# A fitted model's guesses for real and hypothetical materials (not simulated directly)

With ML-DFT-r2SCAN, we obtain for a-Zn0.48W0.28Ge0.17Ga0.07O1.77 (remark: a learned potential made the glass) a static relative permittivity εr of 10.9.
With ML-DFT-r2SCAN, we obtain for a-Ge0.94Sb0.06 (remark: a learned potential made the glass) a static relative permittivity εr of 24.1.